Properties predicted by machine learning (not calculations)

When amorphous Al68P32 oxynitride with 52% N is calculated with ML-r2SCAN with HSE06's shift (remark: a learned potential made the glass; this method failed a lab check), the predicted Tauc band gap is 4.86 eV. We ran ML-r2SCAN with HSE06's shift on Hf$_{0.46}$Nb$_{0.35}$Ge$_{0.19}$O$_{2.175}$ glass (remark: a learned potential made the glass; this method failed a lab check) and found that its predicted Tauc band gap is 4.43 eV. We ran ML-r2SCAN with HSE06's shift on Si$_{0.73}$Zr$_{0.27}$O$_{x}$N$_{y}$ glass (N/(N+O) = 0.25) (remark: a learned potential made the glass; this method failed a lab check) and found that its predicted Tauc band gap is 4.21 eV. When In$_{0.65}$W$_{0.2}$Sn$_{0.08}$Ga$_{0.07}$O$_{1.84}$ glass is calculated with ML-r2SCAN with HSE06's shift (remark: a learned potential made the glass; this method failed a lab check), the predicted Tauc band gap is 3.30 eV. When Ag$_{18}$P$_{8}$Se$_{74}$ glass is calculated with ML-r2SCAN with HSE06's shift (remark: a learned potential made the glass; this method failed a lab check), the predicted Tauc band gap is 0.89 eV. We ran ML-r2SCAN with HSE06's shift on Ge$_{17}$Si$_{20}$Te$_{63}$ glass (remark: a learned potential made the glass; this method failed a lab check) and found that its predicted Tauc band gap is 0.80 eV. When amorphous Hf84Al13Zr3 oxide is calculated with ML-r2SCAN with HSE06's shift (remark: a learned potential made the glass; this method failed a lab check), the predicted Tauc band gap is 5.50 eV. When amorphous Mo71Al29 oxide is calculated with ML-r2SCAN with HSE06's shift (remark: a learned potential made the glass; this method failed a lab check), the predicted Tauc band gap is 4.09 eV. We ran ML-r2SCAN with HSE06's shift on Si$_{0.64}$Sc$_{0.36}$O$_{1.82}$ glass (remark: a learned potential made the glass; this method failed a lab check) and found that its predicted Tauc band gap is 6.11 eV. When Al$_{0.42}$Y$_{0.26}$La$_{0.25}$Hf$_{0.07}$O$_{1.535}$ glass is calculated with ML-r2SCAN with HSE06's shift (remark: a learned potential made the glass; this method failed a lab check), the predicted Tauc band gap is 5.70 eV. When Te$_{0.53}$Zr$_{0.37}$Ge$_{0.1}$O$_{2}$ glass is calculated with ML-r2SCAN with HSE06's shift (remark: a learned potential made the glass; this method failed a lab check), the predicted Tauc band gap is 3.88 eV. When amorphous Sb9Si4Se54Te33 is calculated with ML-r2SCAN with HSE06's shift (remark: a learned potential made the glass; this method failed a lab check), the predicted Tauc band gap is 0.85 eV. When Cr$_{22}$Sb$_{14}$Se$_{64}$ glass is calculated with ML-r2SCAN with HSE06's shift (remark: a learned potential made the glass; this method failed a lab check), the predicted Tauc band gap is 1.41 eV. We ran ML-r2SCAN with HSE06's shift on amorphous Hf42Nb30Lu18Ni10 oxide (remark: a learned potential made the glass; this method failed a lab check) and found that its predicted Tauc band gap is 4.35 eV. We ran ML-r2SCAN with HSE06's shift on Nb$_{0.87}$P$_{0.07}$Hf$_{0.06}$O$_{2.47}$ glass (remark: a learned potential made the glass; this method failed a lab check) and found that its predicted Tauc band gap is 4.18 eV. We ran ML-r2SCAN with HSE06's shift on Te$_{0.69}$Ge$_{0.21}$B$_{0.1}$O$_{1.95}$ glass (remark: a learned potential made the glass; this method failed a lab check) and found that its predicted Tauc band gap is 3.74 eV. When As$_{29}$Ge$_{14}$Se$_{26}$Te$_{31}$ glass is calculated with ML-r2SCAN with HSE06's shift (remark: a learned potential made the glass; this method failed a lab check), the predicted Tauc band gap is 0.97 eV. When Bi$_{0.77}$Ti$_{0.23}$O$_{1.615}$ glass is calculated with ML-r2SCAN with HSE06's shift (remark: a learned potential made the glass; this method failed a lab check), the predicted Tauc band gap is 3.30 eV. We ran ML-r2SCAN with HSE06's shift on amorphous Ge22S47Te31 (remark: a learned potential made the glass; this method failed a lab check) and found that its predicted Tauc band gap is 1.15 eV. When Ge$_{0.35}$Zn$_{0.33}$Nb$_{0.21}$Ga$_{0.11}$O$_{1.72}$ glass is calculated with ML-r2SCAN with HSE06's shift (remark: a learned potential made the glass; this method failed a lab check), the predicted Tauc band gap is 4.26 eV. When Si$_{15}$Zn$_{85}$ glass is calculated with ML-r2SCAN with HSE06's shift (remark: a learned potential made the glass; this method failed a lab check), the predicted Tauc band gap is 1.84 eV. When amorphous Zr59Hf29Ti12 oxide is calculated with ML-r2SCAN with HSE06's shift (remark: a learned potential made the glass; this method failed a lab check), the predicted Tauc band gap is 4.48 eV. We ran ML-r2SCAN with HSE06's shift on Si$_{0.93}$Ca$_{0.07}$O$_{1.93}$ glass (remark: a learned potential made the glass; this method failed a lab check) and found that its predicted Tauc band gap is 7.36 eV. We ran ML-r2SCAN with HSE06's shift on Bi$_{0.88}$Zr$_{0.12}$O$_{x}$N$_{y}$ glass (N/(N+O) = 0.5) (remark: a learned potential made the glass; this method failed a lab check) and found that its predicted Tauc band gap is 2.07 eV.